These calculated values have been blurred a little, so none is exact

| formula | case | functional | remark | result |
|---|---|---|---|---|
| Hf0.5Zr0.5O2 in hafnia's polar orthorhombic form, with Hf and Zr in alternate (001) planes | C substituting for O paired with substitutional Y on the Hf sublattice | approximate HSE06 | - | reaction energy gain for C_O(0) + Y_Hf(-1) → C_O–Y_Hf(-1) 0.42 eV |
| m-HfO2 | interstitial N | approximate HSE06 | N_i(-3) can rearrange into a lower defect; the host may rearrange around N_i(-3); N_i can rearrange into a lower defect | -1/-3 thermodynamic level (from VBM) 3.5 eV |
| rutile TiO2 | diffusing Br interstitials with charge +1 | approximate HSE06 | - | energy barrier for diffusion (excluding formation) (in all three dimensions) 1.09 eV |
| monoclinic ZrO2 | Ge on Zr's site next to La on Zr's site | approximate HSE06 | the host may rearrange around Ge_Zr–La_Zr(+1) | +2/+1 level relative to the VBM -0.12 eV |